Machine-learning estimates, not calculations

ML-HSE06 hybrid DFT predicts that the Mo–Cr complex (Mo<sub>In</sub>–Cr<sub>i</sub>) in bixbyite indium oxide has a pairing energy for Mo<sub>In</sub><sup>••</sup> + Cr<sub>i</sub><sup>••</sup> → (Mo<sub>In</sub>-Cr<sub>i</sub>)<sup>••••</sup> (positive = bound) of -1.3 eV.
ML-predicted HSE06 hybrid DFT gives the Al–Na complex (Al<sub>Ge</sub>–Na<sub>Ge</sub>) in alpha-quartz germanium dioxide (P3<sub>1</sub>21) a pairing energy for Al<sub>Ge</sub>′ + Na<sub>Ge</sub>′ → (Al<sub>Ge</sub>-Na<sub>Ge</sub>)′′ (positive = bound) of 0.23 eV.
estimated HSE06 hybrid DFT gives the Cu–Ge complex (Cu<sub>La</sub>–Ge<sub>Al</sub>) in rhombohedral lanthanum aluminate a pairing energy for Cu<sub>La</sub><sup>×</sup> + Ge<sub>Al</sub><sup>•</sup> → (Cu<sub>La</sub>-Ge<sub>Al</sub>)<sup>•</sup> (positive = bound) of 0.21 eV.
surrogate HSE06 hybrid DFT predicts that the Zr–H complex (Zr<sub>Mg</sub>–H<sub>i</sub>) in rock-salt magnesium oxide has a pairing energy for Zr<sub>Mg</sub><sup>×</sup> + H<sub>i</sub>′ → (Zr<sub>Mg</sub>-H<sub>i</sub>)′ (positive = bound) of 0.75 eV.
surrogate HSE06 hybrid DFT gives the Ca–Co complex (Ca<sub>Mo</sub>–Co<sub>i</sub>) in molybdenite (molybdenum disulfide) (P6<sub>3</sub>/mmc) a pairing energy for Ca<sub>Mo</sub>′′ + Co<sub>i</sub><sup>•</sup> → (Ca<sub>Mo</sub>-Co<sub>i</sub>)′ (positive = bound) of 1.12 eV.
estimated HSE06 hybrid DFT predicts that the Be–Re complex (Be<sub>Ga</sub>–Re<sub>Ga</sub>) in β-gallium oxide has a pairing energy for Be<sub>Ga</sub>′ + Re<sub>Ga</sub><sup>••</sup> → (Be<sub>Ga</sub>-Re<sub>Ga</sub>)<sup>•</sup> (positive = bound) of 0.96 eV.
surrogate HSE06 hybrid DFT gives the La–S complex (La<sub>Zr</sub>–S<sub>O</sub>) in m-zirconia a pairing energy for Fermi level at the host's own trapped hole's level (positive = bound) of 1 eV.
estimated HSE06 hybrid DFT gives the C–F complex (C<sub>As</sub>–F<sub>As</sub>) in cubic gallium arsenide a pairing energy for C<sub>As</sub>′ + F<sub>As</sub><sup>•</sup> → (C<sub>As</sub>-F<sub>As</sub>)<sup>×</sup> (positive = bound) of 0.43 eV.
ML-estimated HSE06 hybrid DFT predicts that C on Hf's site next to In on Hf's site in monoclinic HfO2 (P21/c) has a pairing energy for C<sub>Hf</sub><sup>×</sup> + In<sub>Hf</sub>′ → (C<sub>Hf</sub>-In<sub>Hf</sub>)′ (positive = bound) of 0.39 eV.
ML-predicted HSE06 hybrid DFT predicts that the Nb–P complex (Nb<sub>Si</sub>–P<sub>Si</sub>) in 4H-silicon carbide (P6<sub>3</sub>mc) has a pairing energy for Nb<sub>Si</sub><sup>×</sup> + P<sub>Si</sub><sup>•</sup> → (Nb<sub>Si</sub>-P<sub>Si</sub>)<sup>•</sup> (positive = bound) of 0.14 eV.
estimated HSE06 hybrid DFT predicts that the Te–Mn complex (Te<sub>Si</sub>–Mn<sub>i</sub>) in diamond cubic silicon has a pairing energy for neutral pair from neutral constituents (positive = bound) of 0.8 eV.
ML-predicted HSE06 hybrid DFT gives the Se–N complex (Se<sub>O</sub>–N<sub>i</sub>) in theta-alumina (C2/m) a pairing energy for Se<sub>O</sub><sup>×</sup> + N<sub>i</sub><sup>•</sup> → (Se<sub>O</sub>-N<sub>i</sub>)<sup>•</sup> (positive = bound) of 0.65 eV.
surrogate HSE06 hybrid DFT gives interstitial K next to interstitial O in C (Fd-3m) a pairing energy for K<sub>i</sub><sup>•</sup> + O<sub>i</sub>′′ → (K<sub>i</sub>-O<sub>i</sub>)′ (positive = bound) of 3.52 eV.
ML-predicted HSE06 hybrid DFT predicts that a vacancy of Zn next to interstitial O in zinc-blende ZnSe (F-43m) has a pairing energy for V<sub>Zn</sub>′ + O<sub>i</sub><sup>×</sup> → (V<sub>Zn</sub>-O<sub>i</sub>)′ (positive = bound) of 0.74 eV.
estimated HSE06 hybrid DFT gives the B–W complex (B<sub>Hf</sub>–W<sub>Zr</sub>) in monoclinic HZO (Pc) (compositionally ordered alloy) a pairing energy for B<sub>Hf</sub>′′ + W<sub>Zr</sub>′′′ → (B<sub>Hf</sub>-W<sub>Zr</sub>)′′′′′ (positive = bound) of -0.05 eV.
surrogate HSE06 hybrid DFT predicts that the Sb–K complex (Sb<sub>Ge</sub>–K<sub>i</sub>) in zinc-blende SiGe (compositionally ordered alloy) has a pairing energy for neutral pair from neutral constituents (positive = bound) of 0.05 eV.
surrogate HSE06 hybrid DFT predicts that Fe on Zn's site next to N on O's site in wurtzite ZnO (P63mc) has a pairing energy for E<sub>F</sub> at the CBM (positive = bound) of 0.39 eV.
ML-estimated HSE06 hybrid DFT predicts that the Te–C complex (Te<sub>O</sub>–C<sub>i</sub>) in quartz (silica) (P3<sub>2</sub>21) has a pairing energy for Te<sub>O</sub><sup>×</sup> + C<sub>i</sub><sup>×</sup> → (Te<sub>O</sub>-C<sub>i</sub>)<sup>×</sup> (positive = bound) of 1.61 eV.
estimated HSE06 hybrid DFT gives Al replacing Sn neighboring vanadium in an interstitial position in tetragonal rutile tin dioxide a pairing energy for Al<sub>Sn</sub>′ + vanadium<sub>i</sub><sup>•</sup> → (Al<sub>Sn</sub>-vanadium<sub>i</sub>)<sup>×</sup> (positive = bound) of 1.13 eV.
estimated HSE06 hybrid DFT gives the Lu–Nb complex (Lu<sub>W</sub>–Nb<sub>W</sub>) in 2H-tungsten disulfide (P6<sub>3</sub>/mmc) a pairing energy for E<sub>F</sub> at the CBM (positive = bound) of -0.64 eV.
ML-estimated HSE06 hybrid DFT predicts that S on N's site next to interstitial Mn in wurtzite AlN (P63mc) has a pairing energy for S<sub>N</sub><sup>×</sup> + Mn<sub>i</sub>′ → (S<sub>N</sub>-Mn<sub>i</sub>)′ (positive = bound) of 0.61 eV.
ML-estimated HSE06 hybrid DFT gives Lu on Ti's site next to Y on Ti's site in anatase TiO2 (I41/amd) a pairing energy for Lu<sub>Ti</sub><sup>×</sup> + Y<sub>Ti</sub><sup>×</sup> → (Lu<sub>Ti</sub>-Y<sub>Ti</sub>)<sup>×</sup> (positive = bound) of 0.32 eV.
ML-estimated HSE06 hybrid DFT gives the C–Hf complex (C<sub>N</sub>–Hf<sub>Si</sub>) in orthorhombic disilicon dinitride oxide (Cmc2<sub>1</sub>) a pairing energy for C<sub>N</sub><sup>•</sup> + Hf<sub>Si</sub><sup>×</sup> + h⁺ → (C<sub>N</sub>-Hf<sub>Si</sub>)<sup>••</sup> (positive = bound) of -0.03 eV.
ML-HSE06 hybrid DFT predicts that the Ge–Li complex (Ge<sub>i</sub>–Li<sub>i</sub>) in germanium-I has a pairing energy for neutral pair from neutral constituents (positive = bound) of 0.56 eV.
ML-predicted HSE06 hybrid DFT predicts that the Sn–Cu complex (Sn<sub>B</sub>–Cu<sub>i</sub>) in hexagonal boron nitride has a pairing energy for Sn<sub>B</sub>′ + Cu<sub>i</sub>′ → (Sn<sub>B</sub>-Cu<sub>i</sub>)′′ (positive = bound) of 0.55 eV.
ML-estimated HSE06 hybrid DFT predicts that the C–In complex (C<sub>N</sub>–In<sub>Si</sub>) in beta-silicon nitride (P6<sub>3</sub>/m) has a pairing energy for E<sub>F</sub> at the VBM (positive = bound) of 1.27 eV.
surrogate HSE06 hybrid DFT gives the Mo–O complex (Mo<sub>In</sub>–O<sub>P</sub>) in zinc-blende indium phosphide a pairing energy for neutral pair from neutral constituents (positive = bound) of 0.99 eV.
ML-HSE06 hybrid DFT predicts that the W–Zr complex (W<sub>In</sub>–Zr<sub>In</sub>) in monoclinic IGZO (P2/m) (compositionally ordered alloy) has a pairing energy for neutral pair from neutral constituents (positive = bound) of -0.17 eV.
ML-predicted HSE06 hybrid DFT predicts that Fe on Ce's site next to interstitial C in ceria (CeO2) has a pairing energy for E<sub>F</sub> at midgap (positive = bound) of 2.24 eV.
surrogate HSE06 hybrid DFT gives the F–Li complex (F<sub>As</sub>–Li<sub>Ga</sub>) in CuAu-I ordered InGaAs<sub>2</sub> (compositionally ordered alloy) a pairing energy for F<sub>As</sub><sup>••</sup> + Li<sub>Ga</sub>′′ → (F<sub>As</sub>-Li<sub>Ga</sub>)<sup>×</sup> (positive = bound) of 2.2 eV.
ML-HSE06 hybrid DFT gives interstitial Co next to interstitial Fe in wurtzite GaN (P63mc) a pairing energy for Co<sub>i</sub><sup>•</sup> + Fe<sub>i</sub><sup>•</sup> → (Co<sub>i</sub>-Fe<sub>i</sub>)<sup>••</sup> (positive = bound) of -0.15 eV.
ML-HSE06 hybrid DFT predicts that the B–Fe complex (B<sub>Al</sub>–Fe<sub>i</sub>) in zinc-blende aluminum arsenide has a pairing energy for B<sub>Al</sub><sup>×</sup> + Fe<sub>i</sub><sup>•</sup> → (B<sub>Al</sub>-Fe<sub>i</sub>)<sup>•</sup> (positive = bound) of 0.22 eV.